Machine-learning estimates, not calculations

{"compound": "P21/c NdCuS2(001) on I41/amd GdVO4(100)", "method": "ML-estimated r2SCAN+rVV10", "ideal work of separation [J m-2]": 0.87}
{"compound": "NiSb2(010)/TiSi2(021) (Cmcm)", "method": "ML-estimated r2SCAN+rVV10", "ideal work of separation [J m-2]": 1.57}
{"compound": "Ta2O5(110)/Sc(0001) interface", "method": "ML-estimated r2SCAN+rVV10", "remark": "this method failed a lab check: a work of adhesion's change between two substrates", "ideal work of separation [J m-2]": 2.75}
{"compound": "Pbcn W2C(010) on Fm-3m Ni(111)", "method": "ML-estimated r2SCAN+rVV10", "ideal work of separation [J m-2]": 4.63}
{"compound": "ScAl3(110)/α-W(110)", "method": "ML-estimated r2SCAN+rVV10", "ideal work of separation [J m-2]": 3.63}
{"compound": "Ag(111) on Si-ended CoSi(111) (FeSi structure)", "method": "ML-estimated r2SCAN+rVV10", "remark": "this method has passed no lab check, and failed one on pairs that react", "ideal work of separation [J m-2]": 2.37}
{"compound": "Ti2AlN(0001)/SnSe2(0001)", "method": "ML-estimated r2SCAN+rVV10", "remark": "this method failed a lab check: work of separation", "ideal work of separation [J m-2]": 4.04}
{"compound": "In(110)/PtGe(001)", "method": "ML-estimated r2SCAN+rVV10", "ideal work of separation [J m-2]": 1.6}